Output of a DFT surrogate for known or invented materials.

We ran ML-r²SCAN on tetragonal PtSnSb (platinum tin antimonide) (I-42m, No. 121) and found that its bulk resistivity at room temperature is 34 μΩ cm.
We ran ML-r²SCAN on Mn2RhN (I4) and found that its orientation-averaged linear expansion coefficient α(300 K) is 10 ppm/K.
When Li2CoAlO4 (C2/m) is calculated with ML-HSE06, the estimated electronic band gap is 4.6 eV.
We ran ML-r2SCAN+U on hexagonal Ti4VRu3O14 (titanium vanadium ruthenium oxide) (P6_422, No. 181) and found that its incompressibility is 235 GPa.
We ran ML-r2SCAN+rVV10 with HSE06 band edges on C(110) [Fd-3m] on a CdS(10-10) [P6_3mc] substrate and found that its valence-band edge of the film above that of the substrate is 0.0 eV.
We ran an ML model of an optimally tuned hybrid with spin-orbit coupling on Lu6Al2Mo3O21 (P4/mmm) and found that its estimated electronic band gap is 3.3 eV.
We ran ML-HSE06 on rhombohedral K3Rb4InBr8 (potassium rubidium indium bromide) (R-3m, No. 166) and found that its estimated electronic band gap is 4.2 eV.
When the (001) facet of tetragonal Ho2GaAu intermetallic (P4/nmm, No. 129) is calculated with ML-r²SCAN, the E_vac − EF is 3.8 eV.